# Estimates from a network trained on simulations for materials that may not exist

formula & symmetry & method & surface energy [J/m²] \\
\hline
Mo$_{3}$N$_{4}$Os$_{2}$W$_{3}$ (11-1) & C2/m, monoclinic & ML-r2SCAN & 2.96 \\
FOSc$_{2}$ (100) & Fd-3m, cubic & ML-r2SCAN & 0.71 \\
HgNiOs$_{2}$ (110) & Fm-3m, cubic & ML-r2SCAN & 1.10 \\
AgCs$_{2}$LiO$_{4}$Sn (114) & I4$_{1}$22, tetragonal & ML-r2SCAN & 0.51 \\